crystal  space group  theory  estimated E_gap [eV]
AlSnS3  R-3, no. 148  ML-HSE06  1.5